- orthorhombic PbCrP2O7 in Pnma: ML-r2SCAN meta-GGA electron band mass 4 m_0
- orthorhombic KNb2Te4 in Pnnm: ML-r²SCAN+rVV10 estimated VBM–CBM gap 0.0 eV
- monoclinic CsKHfSe3 in C2/c: ML-r²SCAN+rVV10 (remark: without LO-TO splitting) maximum zone-center phonon frequency (no LO-TO splitting) 257 cm-1
- BaS2 in I4/mmm, Cl on S's site: ML-r²SCAN+rVV10 with HSE06 band edges (remark: further charges may be stable) (+1/0) charge transition level above the VBM 0.9 eV
- In0.1875Al0.375Ga0.4375As/In0.4375Al0.125Ga0.4375As on GaAs(001): ML-HSE06+SOC (remark: this method failed a lab check) valence band discontinuity ΔEv (positive if higher in In0.1875Al0.375Ga0.4375As) -0.2 eV
- amorphous Hf53Ta43Ba4 oxide: ML-r²SCAN+rVV10 (remark: a learned potential made the glass) gravimetric density 8.5 g/cm³
- trigonal Sc9U3Hg4Rh16 in P3m1: ML-r2SCAN meta-GGA unscreened plasma frequency 2.1 eV
- NiP on Si(111), with segregated Zr: ML-r²SCAN with HSE06 band edges (remark: this method failed a lab check) n-type SBH 0.3 eV
- tetragonal Cs4Pb3F10 in I4/mmm, (0 0 1) surface: ML-r2SCAN meta-GGA ionization potential (IP) 4.7 eV
- K4ReO4 in C2/m, at 300 K: ML-r2SCAN meta-GGA lattice contribution to thermal conductivity in the isotopically pure limit 1.4 W/m-K
- triclinic TbBi2O4I in P-1: ML-r2SCAN meta-GGA static dielectric constant ε0 24
- monoclinic Zn2Ge2S6 in C2/m, T/K = 300: ML-r²SCAN+rVV10 lattice contribution to thermal conductivity in the isotopically pure limit 8 W/m-K
- LaAl0.75Sc0.25O3/LaGa0.25Sc0.75O3 heterojunction (substrate: PbSnO3(001)): an ML model of a dielectric-dependent hybrid+SOC (remark: this method failed a lab check) valence band discontinuity ΔEv (positive if higher in LaAl0.75Sc0.25O3) 0.0 eV
- AuCu on Si(111), with segregated P: ML-r²SCAN with HSE06 band edges (remark: this method failed a lab check) n-type SBH 0.5 eV
- rhombohedral Bi3ScS6 in R-3, Bi_S, in the growth environment that most promotes this defect: ML-r²SCAN+rVV10 with HSE06 band edges (remark: further charges may be stable) defect formation enthalpy with the Fermi energy at midgap 1.3 eV
- β-Ga2O3/β-AlGaO3 heterojunction (substrate: β-Al1.25In0.25Ga0.5O3(−201)): an ML model of a dielectric-dependent hybrid+SOC (remark: this method failed a lab check) conduction band discontinuity ΔEc (positive if higher in β-AlGaO3) 0.9 eV